Values estimated by a neural network for known or invented materials (not calculations)

crystal & symmetry & theory & daylight transmission at 10 nm thickness [%] \\
\hline
Cu$_{3}$Zn$_{2}$Si & Cm & ML-r2SCAN & 18.2 \\
Li8Ba7N10 & Cmmm & ML-r2SCAN & 73.0 \\
Zr$_{10}$CoBi$_{6}$ & P$\bar{3}$1m & ML-r2SCAN & 26.2 \\
SnV$_{2}$Zn & I4/mmm & ML-r2SCAN & 18.4 \\
La$_{2}$Ta$_{3}$PdSn$_{2}$ & P3m1 & ML-r2SCAN & 24.6 \\
Ti$_{2}$RuGa & P4/mmm & ML-r2SCAN & 17.1 \\
Y$_{3}$Mg$_{3}$RhCuAg & P$\bar{6}$ & ML-r2SCAN & 28.7 \\
GaRhZn & P$\bar{3}$m1 & ML-r2SCAN & 35.7 \\
La$_{2}$CuGa$_{3}$ & Fmmm & ML-r2SCAN & 32.8 \\
Sc$_{6}$AlGaPd$_{6}$ & Cccm & ML-r2SCAN & 46.9 \\
Ti$_{2}$Al$_{2}$Cu$_{8}$Si$_{3}$IrAu$_{4}$ & R3m & ML-r2SCAN & 21.8 \\
SrCaIrP & Amm2 & ML-r2SCAN & 29.9 \\
Hf2Sc3Ni & R-3m & ML-r2SCAN & 25.1 \\
Sc3GaPd4AuO6 & P42/m & ML-r2SCAN & 44.1 \\
Zr$_{4}$In$_{4}$Mg & Pc & ML-r2SCAN & 24.4 \\
SrPt$_{3}$Te$_{5}$ & Cmcm & ML-r2SCAN & 26.7 \\